{"compound": "tetragonal distrontium silicate", "space_group": "I4/mmm", "system": "Sr interstitial, in the growth regime where the defect forms most readily", "method": "ML-r2SCAN with HSE06 band edges", "remark": "further charges may be stable", "formation energy with Fermi level in mid gap [eV]": 6.22}